Estimates, from a fitted model

Columns: ML-estimated melting temperature [kelvin]; ML-estimated volume per atom [Å³]; ML-estimated Young's modulus [GPa]; ML-estimated thermal conductivity [W/m·K]
cesium cadmium gallium hydride Cs₆Cd₂GaH₁₃ is 597, 21.6, 20, 0.72
LiClO3 is 498, 12.67, 39, 1.7
potassium niobium silver selenide K₂NbAgSe₄ (Fddd) is 983, 30.4, 20, 0.78
Ag0.47Te0.53 is 798, 25.8, 30, 9
KPrCoF6 is 1184, 14.67, 66, 1.7
LuAu3 is 1664, 18.59, 100, 48
CuPd7 (Fm-3m) is 1641, 14.45, 140, 76
Ge2Zn5Se9 is 1274, 23.6, 65, 2.8
rhodium bromide (RhBr₃) is 730, 25.5, 35, 2.0
Yb-Mn compound YbMn₁₂ is 1497, 13.69, 170, 4.4
In2Pd is 1073, 20.9, 80, 90
W-Zr compound W₃Zr₂ is 2640, 18.62, 210, 39
Zr-Cu compound ZrCu₂ is 1314, 15.29, 120, 22
Br8 Eu4 P2 Zn3 is 1020, 28.9, 36, 1.0
Ag1 Cd6 Ga1 Se2 Te6 is 1135, 30.7, 41, 0.9
Ta-Sn compound TaSn₃ is 1207, 22.9, 110, 8
PrH3 is 1357, 10.88, 110, 4.6
La-Co compound LaCo₃ is 1312, 16.00, 79, 9
Ca-Cu-Sn compound CaCu₄Sn₂ is 1141, 17.41, 90, 29
terbium scandium carbide TbScC₂ is 2207, 14.67, 180, 13
Ge0.8Sn0.2 is 814, 24.6, 90, 7.9
TaAg is 1789, 17.40, 170, 41
Ca1 Co2 O6 Sn1 (P-1) is 1730, 11.02, 170, 4.6
Ca2 Ge2 Mg1 O7 is 1631, 13.57, 65, 2.4
Rb2ZnSi3Se8 is 949, 28.4, 29, 0.75
B5 Rh2 is 1790, 8.88, 290, 26
Co1 Ge1 Rh2 is 1457, 13.11, 180, 24
copper trifluoride (CuF₃) is 700, 11.37, 72, 5.0
Gd1 O9 Sb3 is 1745, 12.53, 200, 5.5
Bi1 O8 Ta1 V1 Y1 is 1682, 13.48, 130, 1.9
Ga2 Ge1 Se6 Sr1 (R3) is 1123, 25.8, 51, 0.70
Au1 Cr1 P2 S6 is 1030, 20.7, 38, 2.3